# Machine-learning estimates for materials that may not exist

Formula  Symmetry  Case  Functional  Remark  Result
Ti3Ba/amorphous Al2O3 stack  -  -  ML-r2SCAN  a learned potential made the glass  W_sep (unrelaxed) 2.24 J/m^2
Cu3(AsO4)2  P3c1  -  ML-r2SCAN+rVV10  -  hole effective mass m_p* 5.9 m_0
Sc7Se3S5  P213  -  ML-HSE06  -  estimated band gap 0.00 eV
Cu2BeSnSe4(120)  I-4  -  ML-r2SCAN  -  ionization potential (IP) 5.23 eV
LaAlO3(11−20)–AgMg(110) interface  -  -  ML-r2SCAN+rVV10 with HSE06 band edges  -  n-SBH 1.08 eV
Hf8TiSbN8  Cmcm  -  ML-r2SCAN  -  estimated band gap 0.00 eV
MgCl2(0001) with an Al(100) overlayer  -  -  ML-r2SCAN+rVV10 with HSE06 band edges  this method failed a lab check  n-SBH 2.23 eV
V3GeSe4  P-43m  -  ML-r2SCAN  -  optical dielectric constant calculated with r2SCAN 11.8
La4PdCu3  Pmm2  -  ML-r2SCAN  -  ρ(300 K) 58 micro-ohm cm
HfTiRh  Cmcm  -  ML-r2SCAN  -  rigidity modulus 71 GPa
NbS2/monolayer GaTe  -  -  ML-r2SCAN+rVV10 with HSE06 band edges  this method failed a lab check  n-SBH 1.80 eV
a-Zn0.54Ge0.28Hf0.15Si0.03O1.46  -  -  ML-r2SCAN  a learned potential made the glass  static relative permittivity 12.3
stannite-type Cu2CdSnTe4  -  Ho at the Cd position (HoCd)  ML-HSE06  further charges may be stable; 4f levels left out  transition level ε(+/0) measured from the VBM 0.68 eV
ErPtGd  Pnma  (210) surface  ML-r2SCAN  -  WF 3.32 eV
apatite-type Ba5Re3O15I  -  -  ML-r2SCAN  -  estimated band gap 2.48 eV
cobalt in rhodium at 600 K  -  -  ML-r2SCAN  -  grain-boundary segregation free energy ΔG_seg -0.18 eV
Ti2Pd3 contact to H-terminated diamond(110)  -  -  ML-r2SCAN with HSE06 band edges  this method failed a lab check  n-SBH 4.83 eV
CaHfO3  Pnma  Ca vacancy diffusion, ion charge: 2, path: the easiest  ML-r2SCAN on a learned potential's paths  -  diffusion energy barrier 3.08 eV
TbH2Br  R-3m  -  ML-r2SCAN+rVV10  -  hole effective mass m_p* 0.291 m_0
Sc3RhO(310)  I4/mcm  -  ML-r2SCAN  -  r²SCAN adsorption energy of F -3.34 eV
amorphous Ta0.9Al0.1O2.4 on monolayer MoS2  -  -  ML-r2SCAN with hybrid band edges  a learned potential made the glass; this method failed a lab check  conduction band discontinuity (barrier for electrons) 1.15 eV
C6H14MgN8S14  P-1  -  ML-r2SCAN+rVV10  -  electron band mass 3.8 m_0
KY3F10  Fm-3m  -  ML-r2SCAN  -  hole effective mass m_p* 8.0 m_0
CdTiO3  R-3  Ti_Cd–Cd_Ti double antisite, charge: 0  ML-r2SCAN  -  formation energy of a close antisite pair 1.35 eV
P63/mmc PtSb(10-10) on P42/mnm ZnSb2O6(100)  -  -  ML-r2SCAN+rVV10  this method failed a lab check  work of separation per unit area 0.86 J/m^2
As(01-12)/monolayer GaS  -  -  ML-r2SCAN+rVV10  -  W_ad (unrelaxed) 0.29 J/m^2
InSn2Se4  R-3m  -  ML-r2SCAN  -  formation energy from the elements -0.48 eV atom⁻¹
TiTaSe4  C2/m  -  ML-HSE06  -  estimated band gap 0.00 eV
Ta2Si contact to InAlP2(001)  -  -  ML-r2SCAN with HSE06 band edges  this method failed a lab check  n-SBH 1.02 eV
BaSrTi2O6  P4/mmm  -  ML-HSE06  -  optical dielectric constant 5.32
junction between PbTiO3 and Pb0.5Ca0.5HfO3 on SrSnO3(001)  -  -  an ML model of a dielectric-dependent hybrid + spin-orbit coupling  this method failed a lab check  conduction band discontinuity ΔE_c (positive if higher in Ca0.5Pb0.5HfO3) 2.05 eV
Ti3GaC2 MAX phase  -  -  ML-r2SCAN  -  estimated band gap 0.00 eV